Estimated by a model fitted to DFT

* P4_132 Mo3Al2C(100)/P6_3/mmc TiSe(10-10) junction: ML-estimated r2SCAN+rVV10 work of separation 2.77 J m⁻²
* P6/mmm BaAg5(11-21)/Fm-3m MgS(100) junction: ML-estimated r2SCAN+rVV10 (remark: this method failed a lab check: work of separation) work of separation 0.62 J m⁻²
* Fm-3m ScSb(100)/F-43m CdTe(100) junction: ML-estimated r2SCAN+rVV10 (remark: this method failed a lab check: work of separation) work of separation 0.43 J m⁻²
* film of Be(0001) on WO2(100): ML-estimated r2SCAN+rVV10 (remark: this method has passed no lab check, and failed one on pairs that react) work of separation 1.65 J m⁻²
* I4_1/amd Mo2N(001)/I-42d AgGaSe2(101) junction: ML-estimated r2SCAN+rVV10 (remark: this method failed a lab check: work of separation) work of separation 1.76 J m⁻²
* Pm-3m TaIr3(100) on Fm-3m Ni(100): ML-estimated r2SCAN+rVV10 work of separation 5.49 J m⁻²
* P4_2/mnm RuO2(100)/Cc Ga2Se3(010) junction: ML-estimated r2SCAN+rVV10 (remark: this method failed a lab check: work of separation) work of separation 0.73 J m⁻²
* I-42m Cu2CdGeTe4(001)/Fm-3m CoO(100) junction: ML-estimated r2SCAN+rVV10 work of separation 0.89 J m⁻²
* I4/mmm WSi2(001)/Fd-3m C(111) junction: ML-estimated r2SCAN+rVV10 (remark: this method failed a lab check: work of separation) work of separation 5.09 J m⁻²
* I4/mcm W5Si3(110)/Pbcm PbO(100) junction: ML-estimated r2SCAN+rVV10 (remark: this method failed a lab check: work of separation) work of separation 0.81 J m⁻²
* P-3m1 Ta2C(0001)/Pa-3 RuTe2(100) junction: ML-estimated r2SCAN+rVV10 (remark: this method failed a lab check: work of separation) work of separation 2.67 J m⁻²
* Fd-3m LuIr2(100)/I4_1/amd YSi2(001) junction: ML-estimated r2SCAN+rVV10 work of separation 4 J m⁻²